Neural-network predictions for materials that may not exist

(0 0 1) orthorhombic NbRhSi surface (Pnma, orthorhombic) by ML-r2SCAN => workfunction 4.2 eV
h-BN monolayer/arsenic(0001) interface by ML-r2SCAN+rVV10 with HSE06 band edges (remark: this method failed a lab check) => ΦBn 3.3 eV